Machine-learning estimates, not calculations

cubic In$_{2}$O$_{3}$, Cl–vacancy defect pair (Cl$_{i}$–v$_{O}$) by estimated HSE06 hybrid DFT => binding energy (energy released on pairing) for (v$_{O}$–Cl$_{i}$)[+1] formed from v$_{O}$[+1] + Cl$_{i}$[+1] + e⁻ 0.61 eV
α-quartz GeO2 (space group P3121), S on O's site next to Y on Ge's site by ML-estimated HSE06 hybrid DFT (remark: shallow levels aren't counted) => (+1/0) level relative to the valence band maximum 2.47 eV
GaP (space group F$\bar{4}$3m), Co hopping between interstitial positions, zinc-blende, q = 0 by ML-estimated r2SCAN meta-GGA => migration barrier 0.39 eV
monoclinic ZrO$_{2}$, C–Ba defect pair (C$_{i}$–Ba$_{Zr}$) by estimated HSE06 hybrid DFT => binding energy (energy released on pairing) for neutral defects 4.06 eV
CuAu-type InGaAs$_{2}$, La–Hf defect pair (La$_{Ga}$–Hf$_{Ga}$), long-range-ordered alloy by surrogate HSE06 hybrid DFT => binding energy (energy released on pairing) for (Hf$_{Ga}$–La$_{Ga}$)[+1] formed from Hf$_{Ga}$[+1] + La$_{Ga}$[0] 0.03 eV
sphalerite ZnSe, In–C defect pair (In$_{Zn}$–C$_{Se}$) by estimated HSE06 hybrid DFT (remark: shallow levels aren't counted) => (+1/0) level relative to the valence band maximum 0.15 eV
β-Si$_{3}$N$_{4}$, Cr–O defect pair (Cr$_{i}$–O$_{N}$) by ML-HSE06 hybrid DFT => binding energy (energy released on pairing) for (O$_{N}$–Cr$_{i}$)[+3] formed from O$_{N}$[+1] + Cr$_{i}$[+2] -1.64 eV
monoclinic HfO$_{2}$, vacancy–Be defect pair (v$_{O}$–Be$_{Hf}$) by ML-predicted HSE06 hybrid DFT => binding energy (energy released on pairing) for (Be$_{Hf}$–v$_{O}$)[0] formed from Be$_{Hf}$[-2] + v$_{O}$[+2] 2.28 eV